Approximate values from a learned model for materials that may not exist (not simulated directly).

With ML-r2SCAN+rVV10 with HSE06 band edges, we obtain for the Li_Nb defect in NbLi3S4 [P-43m, cubic] (remark: further charges may be stable) a (0/-1) defect level above the top of the valence band of 2.05 eV.
Calculations on the As_S defect in BaS2 (barium disulfide) [C2/c, monoclinic] with ML-DD-RSH-CAM (remark: further charges may be stable) yield a (0/-1) defect level above the top of the valence band of 2.09 eV.
With ML-HSE, we obtain for the V_Zn defect in Zn2BaSi2O7 [Cmcm, orthorhombic] (remark: further charges may be stable) a (0/-1) defect level above the top of the valence band of 1.13 eV.
With ML-HSE, we obtain for the Zn_Te defect in Cd3Zn4BeTe2Se6 [P-1, triclinic] (remark: further charges may be stable) a (0/-1) defect level above the top of the valence band of 1.77 eV.